Surrogate-model predictions

compound & functional & remark & work of separation [J/m²] \\
\hline
RuAl(110) on NaTaO3(001) (orthorhombic perovskite structure) & ML-estimated r2SCAN+rVV10 & this method failed a lab check: a work of adhesion's change between two substrates & 1.41 \\
Fm-3m NdTe(100) on P4/nmm NdOCl(001) & ML-estimated r2SCAN+rVV10 & this method failed a lab check: work of separation & 0.42 \\
Im-3m W(100) on I4/mcm Ni2B(101) & ML-estimated r2SCAN+rVV10 & - & 5.72 \\
Ga$_2$Se$_3$(010) on a Sb$_2$S$_3$(101) substrate & ML-estimated r2SCAN+rVV10 & - & 0.31 \\
CuAu(101) coating on YAlO$_3$(100) & ML-estimated r2SCAN+rVV10 & this method failed a lab check: a work of adhesion's change between two substrates & 1.08 \\
Fm-3m SnF3(100) on Pm-3m BaZrO3(110) & ML-estimated r2SCAN+rVV10 & - & 1.3 \\
IrO$_2$(101) on a ZrTe(10$\bar{1}$1) substrate & ML-estimated r2SCAN+rVV10 & - & 4.16 \\
CsS(101) on an InAs(110) substrate & ML-estimated r2SCAN+rVV10 & - & 0.48 \\